Ca12GaMn5 [Immm] / ML-r2SCAN / cohesive energy (E_coh): 2.51 eV/atom
tetragonal K2V10Cu5S20 [No. 82] / ML-r2SCAN+rVV10 / cohesive energy (E_coh): 4.66 eV/atom
PaTiS4 [P2/c] / ML-r2SCAN / cohesive energy (E_coh): 5.55 eV/atom
monoclinic SrAg2SiSe2S2 [No. 5] / ML-r2SCAN / cohesive energy (E_coh): 3.86 eV/atom
tetragonal MnIn3Cu6Ag6 [No. 123] / ML-r2SCAN / cohesive energy (E_coh): 3.18 eV/atom
cubic Rb2SiW3O12 [No. 212] / ML-r2SCAN / cohesive energy (E_coh): 6.10 eV/atom
cubic Li2RbAsBr6 [No. 225] / ML-r2SCAN / cohesive energy (E_coh): 2.71 eV/atom
tetragonal TaNbNiPd [No. 99] / ML-r2SCAN / cohesive energy (E_coh): 6.06 eV/atom
Ba2CuSi4AgPt2 [Fmmm] / ML-r2SCAN / cohesive energy (E_coh): 4.64 eV/atom
WCu3As4 [Cmc21] / ML-r2SCAN+rVV10 / cohesive energy (E_coh): 4.13 eV/atom
monoclinic Y2MoO [No. 12] / ML-r2SCAN / cohesive energy (E_coh): 5.70 eV/atom
tetragonal Li4MoFe8 [No. 87] / ML-r2SCAN / cohesive energy (E_coh): 3.56 eV/atom